PdSc₇W₁₂O₄₈ in P1, V(W) / ML-DD-RSH-CAM (remark: further charges may be stable) / transition level above valence band (0/-1): 2.86 eV
Y₂Hf₂O₅Se₂ in I4/mmm, Nb(Hf) / ML-r²SCAN with HSE06 band edges (remark: further charges may be stable) / transition level above valence band (0/-1): 2.48 eV